ML-DFT-r2SCAN predicts that monoclinic NaAg5F6 (C2/m, no. 12) has a bulk elastic modulus of 68 GPa.
ML-DFT-r2SCAN predicts that tetragonal Cd10SeS (I4/m, no. 87) has a bulk elastic modulus of 45 GPa.
ML-DFT-r2SCAN gives MoICl (P31m) a bulk elastic modulus of 11 GPa.
ML-DFT-r2SCAN gives monoclinic BaB2Se6 (C2/m, no. 12) a bulk elastic modulus of 22 GPa.
ML-DFT-r2SCAN gives AlIn3Pd2Pt2 (Fm-3m) a bulk elastic modulus of 149 GPa.
ML-DFT-r2SCAN gives CsPt2Si2 (I4/mmm) a bulk elastic modulus of 41 GPa.
ML-r²SCAN+rVV10 predicts that YSb12S3 (P-3) has a bulk elastic modulus of 28 GPa.
ML-DFT-r2SCAN gives BaSr3Ag8Te4As8 (P-3m1) a bulk elastic modulus of 52 GPa.
ML-DFT-r2SCAN gives Er2Al4Pt5Rh2Au3 (P-31m) a bulk elastic modulus of 161 GPa.
ML-DFT-r2SCAN predicts that cubic BeRuIrGa (F-43m, no. 216) has a bulk elastic modulus of 245 GPa.
ML-DFT-r2SCAN gives TaIr2 (P6222) a bulk elastic modulus of 325 GPa.
ML-DFT-r2SCAN predicts that tetragonal Tl5Ga4Ge (P4/mmm, no. 123) has a bulk elastic modulus of 38 GPa.
ML-r²SCAN+rVV10 predicts that cubic La3GeCl3 (I4132, no. 214) has a bulk elastic modulus of 38 GPa.
ML-DFT-r2SCAN predicts that cubic Hf3CoNi4Sn4 (P-43m, no. 215) has a bulk elastic modulus of 139 GPa.
ML-DFT-r2SCAN gives tetragonal B2AsP (I-42d, no. 122) a bulk elastic modulus of 158 GPa.
ML-DFT-r2SCAN gives monoclinic Nb2P4O15 (P21, no. 4) a bulk elastic modulus of 47 GPa.
ML-r²SCAN+rVV10 gives orthorhombic RbCuZrSe3 (Cmcm, no. 63) a bulk elastic modulus of 41 GPa.
ML-DFT-r2SCAN predicts that CsGaGeO4 (P63) has a bulk elastic modulus of 57 GPa.
ML-DFT-r2SCAN gives orthorhombic HfYIn2 (Pmmm, no. 47) a bulk elastic modulus of 81 GPa.
ML-DFT-r2SCAN gives orthorhombic HoAuAl (Pnma, no. 62) a bulk elastic modulus of 106 GPa.
ML-r²SCAN+rVV10 gives orthorhombic Sc3NiSn2 (Pmma, no. 51) a bulk elastic modulus of 85 GPa.
ML-DFT-r2SCAN predicts that Sr21Cr3Ag28Pd16Au4 (P3) has a bulk elastic modulus of 57 GPa.
ML-DFT-r2SCAN gives triclinic Co9Cu2Sn6AuS24 (P-1, no. 2) a bulk elastic modulus of 85 GPa.
ML-r²SCAN+rVV10 gives hexagonal VSeTe (P63mc, no. 186) a bulk elastic modulus of 36 GPa.
ML-DFT-r2SCAN gives orthorhombic Ba2La30Y3In15Cu10 (Cmmm, no. 65) a bulk elastic modulus of 43 GPa.
ML-DFT-r2SCAN gives Sr3Ge3Ir2Rh4Au3 (I-4m2) a bulk elastic modulus of 117 GPa.
ML-DFT-r2SCAN gives LaScVW3N7 (P-4m2) a bulk elastic modulus of 252 GPa.
ML-DFT-r2SCAN predicts that Yb3Y4Co7Sn2B6 (Pnma) has a bulk elastic modulus of 107 GPa.
ML-DFT-r2SCAN predicts that Sr5Sb4 (Cmce) has a bulk elastic modulus of 35 GPa.
ML-DFT-PBEsol predicts that Hf3NbSb4 (P63/mmc) has a bulk elastic modulus of 115 GPa.
ML-DFT-r2SCAN gives orthorhombic MgAg6Zn6 (Immm, no. 71) a bulk elastic modulus of 94 GPa.
ML-r²SCAN+D4 gives monoclinic Np2S (C2, no. 5) a bulk elastic modulus of 72 GPa.